Approximate values from a learned model for possibly hypothetical materials (not first-principles results):

[ML-r²SCANh] As2Cs2Ge in Ibam, #72 (remark: without LO-TO splitting): ω_max(Γ) = 276 cm^-1
[ML-r²SCAN] CuO2Si in R-3m, #166 (remark: without LO-TO splitting): ω_max(Γ) = 918 cm^-1
[ML-r²SCAN] Mg8Pd4B in Fd-3m (remark: without LO-TO splitting): ω_max(Γ) = 506 cm^-1
[ML-r²SCAN] Ac2AlFeO6 in Fm-3m, #225 (remark: without LO-TO splitting): ω_max(Γ) = 726 cm^-1
[ML-r²SCAN+rVV10] Cu2GaS2Se2Si in C2, #5 (remark: without LO-TO splitting): ω_max(Γ) = 485 cm^-1
[ML-r²SCAN+rVV10] Ag2BaSe4Si in I222, #23 (remark: without LO-TO splitting): ω_max(Γ) = 410 cm^-1
[ML-r²SCAN+rVV10] Al(OH)2Cl·2H2O in C2/c, #15 (remark: without LO-TO splitting): ω_max(Γ) = 3744 cm^-1
[ML-r²SCAN] Pd5Sn7 in I41/a (remark: without LO-TO splitting): ω_max(Γ) = 181 cm^-1
[ML-r²SCAN] CaPr2Sc2O7 in Cmc21 (remark: without LO-TO splitting): ω_max(Γ) = 689 cm^-1
[ML-r²SCAN] BaLaMgNbO6 in Cm (remark: without LO-TO splitting): ω_max(Γ) = 778 cm^-1
[ML-r²SCAN+U] BaF6MoNa in P312, #149 (remark: without LO-TO splitting): ω_max(Γ) = 495 cm^-1
[ML-r²SCAN+rVV10] Ba7In14RbSe30V in P1, #1 (remark: without LO-TO splitting): ω_max(Γ) = 268 cm^-1
[ML-r²SCAN] Al2O5Sr2 in Cmce, #64 (remark: without LO-TO splitting): ω_max(Γ) = 888 cm^-1
[ML-r²SCAN+U] K2PbNi(PO2)6 in Fm-3 (remark: without LO-TO splitting): ω_max(Γ) = 1136 cm^-1
[ML-r²SCAN] C15H15NO3 in P21 (remark: without LO-TO splitting): ω_max(Γ) = 3204 cm^-1
[ML-r²SCAN] Sr4Ca2La3Ta3O18 in P2/m (remark: without LO-TO splitting): ω_max(Γ) = 791 cm^-1
[ML-r²SCAN] RbAuF4 (rubidium tetrafluoroaurate) in C2/c, #15 (remark: without LO-TO splitting): ω_max(Γ) = 581 cm^-1
[ML-r²SCAN+U+rVV10] CuF6Ni in P-1, #2 (remark: without LO-TO splitting): ω_max(Γ) = 614 cm^-1
[ML-r²SCAN+U+rVV10] Cs3Cr3CuTeCl14 in Cm (remark: without LO-TO splitting): ω_max(Γ) = 356 cm^-1
[ML-r²SCAN] Cu3SiHg3BSe8 in Pmn21 (remark: without LO-TO splitting): ω_max(Γ) = 554 cm^-1
[ML-r²SCAN+rVV10] beta-K2SO4-type dicesium zinc tetrachloride (remark: without LO-TO splitting): ω_max(Γ) = 317 cm^-1
[ML-r²SCAN] Ge2O9PbSi2 in P-3m1, #164 (remark: without LO-TO splitting): ω_max(Γ) = 1098 cm^-1
[ML-r²SCAN] C2SiTi in P3m1, #156 (remark: without LO-TO splitting): ω_max(Γ) = 846 cm^-1
[ML-r²SCAN] Ti3Fe12Co11 in Pbcn (remark: without LO-TO splitting): ω_max(Γ) = 347 cm^-1